These calculated values have been blurred a little, so none is exact

monoclinic hafnium(IV) oxide (P2$_{1}$/c), $\mathrm{F_{i}}$-$\mathrm{Nb_{Hf}}$ complex / approximate HSE06 (remark: Nb_Hf–F_i can rearrange into a lower defect) / (0/−) thermodynamic transition level above the valence band edge 3.87 eV
alpha-quartz silicon(IV) oxide (P3$_{2}$21), $\mathrm{Cu_{i}}$-$\mathrm{Ga_{Si}}$ complex / approximate HSE06 / (+/0) thermodynamic transition level above the valence band edge 2.56 eV